crystal; symmetry; case; functional; remark; mid-gap defect formation energy in the most favourable chemical-potential limit [eV]
orthorhombic ZnCd2S3; Imm2; phosphorus replacing sulfur; an ML model of the study of a defect (r2SCAN, against HSE06's band edges, with one trapped carrier's self-interaction removed); further charges may be stable; 1.08